Within ML-r2SCAN meta-GGA, the interface between nickel germanide and Ga2AsSb (001) is found to have an interface energy of 0.9 J m⁻².

Within ML-r2SCAN meta-GGA, the interface between HfRh3 and cadmium telluride (110) is found to have an interface energy of 0.8 J m⁻².

the interface between Nb3Ga2 and gallium antimonide (001) was studied in ML-r2SCAN meta-GGA, where its interface energy equals 1.1 J m⁻².

Within ML-r2SCAN meta-GGA, the interface between Sc2Pt and aluminum nitride (10-10) is found to have an interface energy of 1.0 J m⁻².